Estimated by a model fitted to DFT

According to estimated r²SCAN+rVV10, fcc Pt(100) with a hexagonal YCu₅(101̄0) overlayer has a work of separation per unit area of 4.9 J/m². According to estimated r²SCAN+rVV10, Pnma CoB(210) on P21/m HfTe3(001) has a work of separation per unit area of 1 J/m². According to estimated r²SCAN+rVV10, Pm-3m FeNi3(100) on P63mc CdS(11-20) (remark: this method failed a lab check: work of separation) has a work of separation per unit area of 2.3 J/m². At the estimated r²SCAN+rVV10 level, hexagonal WB₂(0001) with a rhombohedral Ti₈C₅(011̄5) overlayer shows a work of separation per unit area of 4.4 J/m².